Estimates, from a fitted model

Columns: ML-estimated bandgap [eV]; ML-estimated formation enthalpy [eV/atom]; ML-estimated bulk modulus K [gigapascals]; ML-estimated Debye temperature [K]; ML-estimated volume per atom [Å³/atom]
K3Sr12EuIn3Se19: 2.27 -1.89 40.1 208 29.3
Al0.18In0.82Sb: 0.52 -0.18 48.7 216 33.0
Li2CdSnS0.4Te3.6: 1.19 -0.64 29.1 175 30.8
CsEr3MgSe3Cl6: 3.61 -2.30 30.0 193 28.1
Sm3Si2IO8: 4.96 -3.40 110 381 14.87
Al0.39In0.61N: 2.34 -0.66 159 507 13.19
Sr3BBrO4: 5.29 -3.07 59 311 17.60
Sr0.8Ca0.2PtB2O6: 2.61 -2.25 113 427 11.37
CsPr2Ag0.6Li2.4Te5: 1.57 -1.34 25.3 172 32.0
RbY1.2Sb0.8CuS4: 1.80 -1.36 45.1 260 23.8
Tl0.95CrIn0.05Se2: 0.54 -0.62 51 192 22.9
Ga2Se2.25S0.75 (R-3c, no. 167): 2.34 -0.88 40.4 246 24.2
PbTe0.63Se0.37: 0.24 -0.40 45.0 166 31.5
Ge3NdP3: 0.74 -0.53 62 332 21.1
CsPbBr1.6Cl1.4: 2.56 -1.54 17.9 132 37.0
Tl2Cd3C3O9F2: 4.36 -1.56 63 265 13.88
Sr0.01Ba0.99AuI5O15: 2.53 -0.64 31.3 203 16.49
Cu2CdGeS1.77Se2.23: 1.65 -0.45 69 253 21.6
TmBr0.8Cl0.2O: 5.61 -3.32 48.3 238 19.36
cupric iodide: 1.48 -0.23 17.6 134 32.1
Pr2TeSO: 2.11 -2.76 68 239 24.4
Ag0.1Ga1.9Se2.65: 2.03 -0.79 42.1 235 24.7
EuScLiS3 (C2/m): 1.81 -2.16 56 334 20.2
Ni3Te4SbBr: 0.66 -0.29 34.3 180 24.2